compound  functional  remark  electron barrier [eV]
monolayer GaTe on NiAl(110)  ML-r2SCAN+rVV10 with HSE06 band edges  this method failed a lab check  0.57
NiAl(110)/1L WS₂ contact  ML-r2SCAN+rVV10 with HSE06 band edges  this method failed a lab check  0.68
monolayer PbI2 on Zn(10-10)  ML-r2SCAN+rVV10 with HSE06 band edges  this method failed a lab check  0.01
monolayer WS2 on TiS2  ML-r2SCAN+rVV10 with HSE06 band edges  this method failed a lab check  1.90
As(011̄2)/1L GaSe contact  ML-r2SCAN+rVV10 with HSE06 band edges  this method failed a lab check  1.06
Ag(100)/1L SnSe₂ contact  ML-r2SCAN+rVV10 with HSE06 band edges  this method failed a lab check  0.01
TiC(100)/1L HfSe₂ contact  ML-r2SCAN+rVV10 with HSE06 band edges  this method failed a lab check  0.24
monolayer α-In2Se3 (tetrahedral In down) on Os(0001)  ML-r2SCAN+rVV10 with HSE06 band edges  this method failed a lab check  0.13
monolayer arsenene on Pb(110)  ML-r2SCAN+rVV10 with HSE06 band edges  this method failed a lab check  0.57
IrO₂(110)/1L Sb₂Te₃ contact  ML-r2SCAN+rVV10 with HSE06 band edges  this method failed a lab check  0.07
monolayer HfS2 on Pt3Sn(111)  ML-r2SCAN+rVV10 with HSE06 band edges  this method failed a lab check  0.44
graphite/1L SnO contact  ML-r2SCAN+rVV10 with HSE06 band edges  this method failed a lab check  2.38
monolayer WSi2N4 on Ru(10-11)  ML-r2SCAN+rVV10 with HSE06 band edges  this method failed a lab check  0.61
Cd(101̄0)/1L arsenene contact  ML-r2SCAN+rVV10 with HSE06 band edges  this method failed a lab check  0.61
monolayer SnO on CoSi2(111)  ML-r2SCAN+rVV10 with HSE06 band edges  this method failed a lab check  1.58
Ni(100)/1L BiOBr contact  ML-r2SCAN+rVV10 with HSE06 band edges  this method failed a lab check  -0.50